Learned estimates of DFT results for materials that may not exist (not simulated directly):

Q: What does ML-r²SCAN+U give for the (010) surface of CoSb2F8 (C2/m)?
A: The VBM depth below vacuum is 6.87 eV.

Task: estimate the ML-r²SCAN+rVV10 result for a (301)-oriented surface of triclinic C5H6N2O2S (P-1).
Answer: VBM depth below vacuum 5.75 eV

Task: estimate the ML-r²SCAN+rVV10 result for a (110)-oriented surface of orthorhombic Cd14Zn4Se17S (Imm2).
Answer: VBM depth below vacuum 6.02 eV

Q: What does ML-r²SCAN+rVV10 give for a (31-1)-oriented surface of monoclinic Sc5TlO8 (C2/m)?
A: The VBM depth below vacuum is 5.61 eV.

Task: estimate the ML-r²SCAN+rVV10 result for the (010) surface of BeGeAsP (Cc).
Answer: VBM depth below vacuum 5.44 eV

Q: What does ML-r2SCAN give for a (010)-oriented surface of monoclinic Nb2ZnSr6O12 (C2/m)?
A: The VBM depth below vacuum is 4.16 eV.

Q: What does ML-r2SCAN give for the (100) surface of CdZnGa4O8 (F-43m)?
A: The VBM depth below vacuum is 6.14 eV.

Task: estimate the ML-r²SCAN+rVV10 result for a (11-1)-oriented surface of monoclinic La3Na4Sb9S20 (P21/c).
Answer: VBM depth below vacuum 5.13 eV